1. NaAsS2 (P2_1/c): ML-r2SCAN+rVV10 Ranganathan–Ostoja-Starzewski anisotropy index 1.51
2. CaCeTe3 (P-31m): ML-r2SCAN+rVV10 energy of zero-point lattice vibrations 20.2 meV atom⁻¹